Learned estimates of DFT results for known or invented materials (not first-principles results):

Formula & Symmetry & Case & Theory & Formation energy E$_f$ [eV] \\
\hline
Ag$_{47}$InS$_{24}$ & P2/m & neutral vacancy on the S sublattice, S-rich regime & ML-r²SCAN+rVV10 & 1.40 \\
Ta$_3$VSe$_6$ & P6$_3$22 & neutral vacancy on the Se sublattice, Se-rich regime & ML-DFT-r2SCAN & 3.96 \\
Ca$_2$YIn$_3$ & P4/mmm & neutral vacancy on the Ca sublattice, Ca-rich regime & ML-DFT-r2SCAN & 1.69 \\
NbPF10 & P-1 & neutral F vacancy, F-rich & ML-r²SCAN+rVV10 & 4.54 \\
TiSnB2O3N2 & P312 & neutral O vacancy, O-rich & ML-DFT-r2SCAN & 6.65 \\
Ba$_2$Al$_2$Te$_5$ & C2/c & neutral vacancy on the Te sublattice, Te-rich regime & ML-DFT-r2SCAN & 2.44 \\
Li$_4$CaZr$_3$N$_6$ & R$\bar{3}$m & neutral vacancy on the N sublattice, N-rich regime & ML-DFT-r2SCAN & 4.01 \\
Y$_2$Ti$_6$Al$_3$Ni$_2$Sn$_3$Ge & I$\bar{4}$ & neutral vacancy on the Ge sublattice, Ge-rich regime & ML-DFT-r2SCAN & 3.72 \\
Be$_2$GeSiAs$_4$ & I$\bar{4}$ & neutral vacancy on the As sublattice, As-rich regime & ML-r²SCAN+rVV10 & 3.14 \\
Sc$_2$SeS$_2$ & Immm & neutral vacancy on the S sublattice, S-rich regime & ML-DFT-r2SCAN & 4.27 \\
Na7Rb2Ag3As2I6 & R-3m & neutral I vacancy, I-rich & ML-r²SCAN+rVV10 & 3.67 \\
Ni$_5$PtZn$_2$ & I4/mmm & neutral vacancy on the Zn sublattice, Zn-rich regime & ML-DFT-r2SCAN & 2.07 \\
Na$_2$MgSiO$_4$ & Pc & neutral vacancy on the Mg sublattice, Mg-rich regime & ML-DFT-r2SCAN & 9.96 \\
Nb$_6$RhPd & P4/mmm & neutral vacancy on the Nb sublattice, Nb-rich regime & ML-DFT-r2SCAN & 2.24 \\
BaThTe$_3$ & Pnma & neutral vacancy on the Th sublattice, Th-rich regime & ML-r²SCAN+rVV10 & 6.16 \\
Sc$_2$B$_2$AlSi & P4mm & neutral vacancy on the Si sublattice, Si-rich regime & ML-DFT-r2SCAN & 1.77 \\